Estimates for ideal, clean interfaces

{"formula": "LaGa2(0001) with a Nb3Sn(110) overlayer", "xc": "ML-estimated r2SCAN+rVV10", "W_sep [J/m²]": 3.9}
{"formula": "I-43m Ca4Al6O13(100) on Fm-3m PbSe(100)", "xc": "ML-estimated r2SCAN+rVV10", "W_sep [J/m²]": 0.72}
{"formula": "HfIr3(100) with a Co2MnGa(100) overlayer", "xc": "ML-estimated r2SCAN+rVV10", "W_sep [J/m²]": 6.71}
{"formula": "YN(100) with a SrNbO3(010) overlayer", "xc": "ML-estimated r2SCAN+rVV10", "remark": "this method failed a lab check: work of separation", "W_sep [J/m²]": 1.88}
{"formula": "SrSnO3(001) with a K2Te(110) overlayer", "xc": "ML-estimated r2SCAN+rVV10", "W_sep [J/m²]": 0.84}
{"formula": "CaHCl(001) with an IrO2(110) overlayer", "xc": "ML-estimated r2SCAN+rVV10", "remark": "this method failed a lab check: work of separation", "W_sep [J/m²]": 0.63}
{"formula": "KHoS2(0001) with a HfTe2(0001) overlayer", "xc": "ML-estimated r2SCAN+rVV10", "remark": "this method failed a lab check: work of separation", "W_sep [J/m²]": 0.28}
{"formula": "GeSe(100) with a WP2(111) overlayer", "xc": "ML-estimated r2SCAN+rVV10", "remark": "this method failed a lab check: work of separation", "W_sep [J/m²]": 0.96}
{"formula": "CaF2(110) with a Pd4Se(110) overlayer", "xc": "ML-estimated r2SCAN+rVV10", "remark": "this method failed a lab check: work of separation", "W_sep [J/m²]": 0.77}
{"formula": "P-4m2 AlInP2(100) [zincblende (110)] on Cmcm BaPdS2(010)", "xc": "ML-estimated r2SCAN+rVV10", "W_sep [J/m²]": 0.74}
{"formula": "LiPb(01-12) with a Ta2B(101) overlayer", "xc": "ML-estimated r2SCAN+rVV10", "W_sep [J/m²]": 2.23}
{"formula": "RbYS2(10-14) with a cubic HfO2(111) overlayer", "xc": "ML-estimated r2SCAN+rVV10", "W_sep [J/m²]": 0.83}
{"formula": "Im-3m Nb(110) on I4/mcm Pt3Ge(112)", "xc": "ML-estimated r2SCAN+rVV10", "W_sep [J/m²]": 4.76}
{"formula": "ErMg(110) with a Ga(111) overlayer", "xc": "ML-estimated r2SCAN+rVV10", "W_sep [J/m²]": 2.43}
{"formula": "CoPt(001) with a ScPt3(110) overlayer", "xc": "ML-estimated r2SCAN+rVV10", "W_sep [J/m²]": 4.43}
{"formula": "Ag(111)–MoSi2(101) interface", "xc": "ML-estimated r2SCAN+rVV10", "remark": "this method has passed no lab check, and failed one on pairs that react", "W_sep [J/m²]": 2.32}
{"formula": "Mg2Si(110) with a BeO(10-10) overlayer", "xc": "ML-estimated r2SCAN+rVV10", "W_sep [J/m²]": 1.31}
{"formula": "Co2MnSi(111) with a TaN(11-20) (P-6m2) overlayer", "xc": "ML-estimated r2SCAN+rVV10", "W_sep [J/m²]": 3.84}
{"formula": "Ca3SiO(110) with a BP(111)B overlayer", "xc": "ML-estimated r2SCAN+rVV10", "W_sep [J/m²]": 1.71}
{"formula": "W2B(211) with a TiGa3(101) overlayer", "xc": "ML-estimated r2SCAN+rVV10", "W_sep [J/m²]": 4.03}
{"formula": "HoTl(111) with a Ru(0001) overlayer", "xc": "ML-estimated r2SCAN+rVV10", "W_sep [J/m²]": 3.12}
{"formula": "W2C(111) with a Zr(10-10) overlayer", "xc": "ML-estimated r2SCAN+rVV10", "W_sep [J/m²]": 4.8}
{"formula": "Ce(111)–V2C(110) interface", "xc": "ML-estimated r2SCAN+rVV10", "remark": "this method has passed no lab check, and failed one on pairs that react", "W_sep [J/m²]": 3.31}
{"formula": "Ni3Sn4(20-1) with a TaN(10-11) (P-62m) overlayer", "xc": "ML-estimated r2SCAN+rVV10", "W_sep [J/m²]": 2.21}